Estimates, from a fitted model

# ML-estimated band gap [eV]; ML-estimated Debye characteristic temperature [K]; ML-estimated thermal conductivity [W/(m K)]; ML-estimated CTE [10⁻⁶/K]
GaSb0.97As0.03 | 0.66 272 17.8 6.5
In2Bi3Se6.92Te0.08I | 1.18 162 0.484 15.5
YbP3F6O6 | 4.63 314 2.82 15.1
PSI | 2.31 153 2.05 25.6
AgPN2 | 3.47 511 4.68 6.8
MgAl2Se4 | 3.46 265 2.54 10.4
TeO | 2.18 221 4.32 18.3
PdH12C6Te2Cl2 | 2.42 196 1.91 28.5
AgCr5Se8 | 0.74 234 1.69 8.9
B(InS2)3 | 2.37 236 1.10 11.7
K3Zr2P5S18 | 2.67 223 1.09 18.8
RuO1.98S0.02 | 0.62 579 29.0 6.4
Ir0.01C0.99 | 4.54 1848 904 1.3
As2S2Se | 2.03 196 1.50 24.7
BiCuOS0.68Se0.32 (space group P4/nmm) | 0.95 266 0.84 16.3
As0.56Al0.94Ga0.06Sb0.44 | 1.62 336 12.0 4.6
InAgGeSe4 | 1.69 187 0.80 9.0
BaCa0.08Se2.92 | 1.63 203 0.81 17.3
La4Ni3MoO12 | 2.11 426 2.47 10.7
Ba3Bi10Cl2O17 | 2.83 204 1.05 17.1
Ni2SbN3 | 1.11 455 13.3 8.7
Ag3Hg2Al3Te8 | 1.25 165 0.65 6.9
RbYTi1.9Zr0.1O6 | 3.39 506 1.93 9.9
Er0.25B1.75Sr2S5 | 3.29 282 1.08 14.2
OsSi2 | 0.94 492 19.9 6.1
YAs0.4V0.6Se2O8 | 2.88 363 1.62 13.0
As7Cu3Li3Mg4O26 | 3.15 469 3.78 10.3
Rb2BrCl | 7.47 150 2.13 38.3
S0.75Sb0.25 | 1.87 209 2.01 18.7
YbZnP0.8As0.2O | 1.57 312 3.09 11.4
Ca5Cu4Te3O18 | 2.41 462 3.40 9.8
NaSmC6S11 | 2.61 218 1.28 21.2